1. cubic KBr(100)/rhombohedral MgB9N(0001): ML-r²SCAN+rVV10 with HSE06 band edges valence band offset of the film with respect to the substrate -2.49 eV
2. tetragonal ZrO2(101)/monoclinic Ba2Bi2O5(100): ML-r²SCAN+rVV10 with HSE06 band edges valence band offset of the film with respect to the substrate -1.48 eV
3. R-3 MgTiO3(0001) on Fm-3m Li2O(111), fit 2: ML-r²SCAN+rVV10 with HSE06 band edges valence band offset of the film with respect to the substrate -1.45 eV
4. P63mc ZnO(10-10) on Fd-3m Si(111), fit 2: ML-r²SCAN+rVV10 with HSE06 band edges valence band offset of the film with respect to the substrate -2.15 eV
5. cubic Y2O3(110)/tetragonal AgGaSe2(103): ML-r²SCAN+rVV10 with HSE06 band edges valence band offset of the film with respect to the substrate -2.06 eV
6. trigonal Ba5Ta4O15(0001)/trigonal ZrS2(0001): ML-r²SCAN+rVV10 with HSE06 band edges valence band offset of the film with respect to the substrate 0.48 eV
7. trigonal CaCd2P2(0001)/rhombohedral ZnPtF6(01-12): ML-r²SCAN+rVV10 with HSE06 band edges valence band offset of the film with respect to the substrate 3.52 eV
8. rhombohedral NaYS2(0001)/rhombohedral RbHoS2(0001): ML-r²SCAN+rVV10 with HSE06 band edges (remark: 4f levels left out) valence band offset of the film with respect to the substrate -0.09 eV
9. cubic Ge(110)/orthorhombic MgTi2O5(001): ML-r²SCAN+rVV10 with HSE06 band edges valence band offset of the film with respect to the substrate 3.50 eV
10. tetragonal TlInSe2(100)/trigonal Sm2O2Se(01-11), fit 2: ML-r²SCAN+rVV10 with HSE06 band edges (remark: 4f levels left out) valence band offset of the film with respect to the substrate -0.11 eV
11. cubic InP(110)/tetragonal Cs2HgO2(001): ML-r²SCAN+rVV10 with HSE06 band edges valence band offset of the film with respect to the substrate -0.82 eV
12. cubic BeSe(110)/cubic AgCl(110): ML-r²SCAN+rVV10 with HSE06 band edges valence band offset of the film with respect to the substrate 0.95 eV